At the ML-HSE06 level, a N<sub>i</sub> center in Be1 Hf1 N2 (#122) (remark: further charges may be stable) shows an acceptor ionization energy (1-/0) of 1.9 eV.
At the ML-r²SCAN+rVV10 level, Np1 Rb2 Sc1 Te4(0 0 1) surface (#10) shows a surface energy σ of 0.5 J/m².
According to ML-r2SCAN, amorphous 33.6La<sub>2</sub>O<sub>3</sub>–50.7SiO<sub>2</sub>–15.7Y<sub>2</sub>O<sub>3</sub> (mol%) (remark: a learned potential made the glass) has a ΔE<sub>f</sub> of -3.5 eV/atom.
According to ML-r2SCAN, Fe1 Ga4 Rh3 (#123) has a Drude plasma energy ħΩ_p of 3.6 eV.
At the ML-r2SCAN level, Al2NiGe3W3 (C2/m) shows an estimated electronic band gap of 0.0 eV.
At the ML-r²SCAN+rVV10 level, amorphous 98SnO<sub>2</sub>–2Ta<sub>2</sub>O<sub>5</sub> (mol%) (remark: a learned potential made the glass) shows a mass density of 6.6 g/cm^3.
According to ML-r2SCAN, Au1 Ge3 Sc3(4 0 -3) surface (#12) has a surface energy σ of 1.1 J/m².
At the ML-r²SCAN+rVV10 level, a V<sub>Y</sub>[0] center in Mo1 Se3 Y1 (#123) (Y-rich) shows a ΔE<sub>f</sub> of 4.2 eV.